ML-DFT (r2SCAN) predicts that MgAu6Zn2 [P-3m1] has a plasma frequency of 7.66 eV.
ML-DFT (r2SCAN) gives triclinic BaFeRu4N6 [P1, no. 1] a plasma frequency of 1.58 eV.
ML-DFT (r2SCAN) gives orthorhombic Zr8FeBi2 [Immm, no. 71] a plasma frequency of 2.34 eV.
ML-DFT (r2SCAN) gives tetragonal CaOMg2Co [P4/mmm, no. 123] a plasma frequency of 2.90 eV.
ML-DFT (r2SCAN) gives hexagonal CoNiS [P-62m, no. 189] a plasma frequency of 2.11 eV.
ML-DFT (r2SCAN) gives triclinic Ho3Ga2Ni4B6 [P1, no. 1] a plasma frequency of 2.78 eV.
ML-DFT (r2SCAN) gives orthorhombic Mn12NiPt3 [Pmmm, no. 47] a plasma frequency of 2.99 eV.
ML-DFT (r2SCAN) predicts that monoclinic La5Y4Bi3Te3 [C2/m, no. 12] has a plasma frequency of 2.58 eV.
ML-DFT (r2SCAN) predicts that orthorhombic NiPt4Ga [Cmmm, no. 65] has a plasma frequency of 5.04 eV.
ML-DFT (r2SCAN) predicts that hexagonal TmGaAl [P-6m2, no. 187] has a plasma frequency of 5.02 eV.
ML-DFT (r2SCAN) gives trigonal LaSc3Al3In2Ga6 [P-3m1, no. 164] a plasma frequency of 3.93 eV.
ML-r2SCAN+rVV10, from the Fermi surface gives Al5Ge4 [P63/mcm] a mean plasma frequency of 4.79 eV.
ML-DFT (r2SCAN) predicts that VNiFeGa [I-4m2] has a plasma frequency of 3.05 eV.
ML-r2SCAN+rVV10 predicts that monoclinic Pu4MnHg3Cl4 [C2/m, no. 12] has a plasma frequency of 1.20 eV.
ML-DFT (r2SCAN) predicts that B2 YAl has a plasma frequency of 3.69 eV.
ML-DFT (r2SCAN) gives monoclinic Ca9Y4Mg8In4Bi2 [C2/m, no. 12] a plasma frequency of 1.97 eV.
ML-DFT (r2SCAN) gives tetragonal BaNi2Ga [I-4m2, no. 119] a plasma frequency of 3.67 eV.
ML-r2SCAN, from the Fermi surface predicts that trigonal ThUTi2N4 [P3m1, no. 156] has a mean plasma frequency of 2.41 eV.
ML-DFT (r2SCAN) predicts that monoclinic Rh4Al2SnSi [C2/m, no. 12] has a plasma frequency of 4.90 eV.
ML-DFT (r2SCAN) predicts that monoclinic Nb2Al12Cu9Ni [P2_1/m, no. 11] has a plasma frequency of 3.50 eV.
ML-DFT (r2SCAN) predicts that cubic U2Fe21B6 [Fm-3m, no. 225] has a plasma frequency of 2.52 eV.
ML-DFT (r2SCAN) predicts that Dy9Sc5Si6As3 [Cmcm] has a plasma frequency of 1.46 eV.
ML-DFT (r2SCAN) predicts that tetragonal Ca2ZrPd2 [P4/mbm, no. 127] has a plasma frequency of 2.62 eV.
ML-DFT (r2SCAN) predicts that Ca2Ag3BaSn4 [P-4m2] has a plasma frequency of 3.95 eV.
ML-DFT (r2SCAN) predicts that monoclinic Sc3La4Ca4 [C2/m, no. 12] has a plasma frequency of 1.62 eV.
ML-DFT (r2SCAN) predicts that cubic Ca6Ta2Nb4O18F3 [Fd-3m, no. 227] has a plasma frequency of 0.89 eV.
ML-DFT (r2SCAN) gives monoclinic La3Ge28Ir7Pd4Rh14 [C2/m, no. 12] a plasma frequency of 2.45 eV.
ML-DFT (r2SCAN) gives hexagonal Ba3Zn3Mn [P-6m2, no. 187] a plasma frequency of 2.18 eV.
ML-r2SCAN, from the Fermi surface predicts that orthorhombic Sn2Ni2Ge [Immm, no. 71] has a mean plasma frequency of 6.10 eV.
ML-DFT (r2SCAN) predicts that Nb5Mo4Zn [P4/mmm] has a plasma frequency of 4.94 eV.
ML-DFT (r2SCAN) gives cubic YPt4Pd12 [Im-3, no. 204] a plasma frequency of 3.85 eV.
ML-r2SCAN+rVV10 gives orthorhombic La3As2Te [Cmmm, no. 65] a plasma frequency of 3.28 eV.